Task: estimate the ML-r2SCAN result for the (100) surface of orthorhombic Ba2HoSbO6 (Amm2) (from the bulk band edges) (remark: 4f levels left out).
Answer: ionization energy 4.82 eV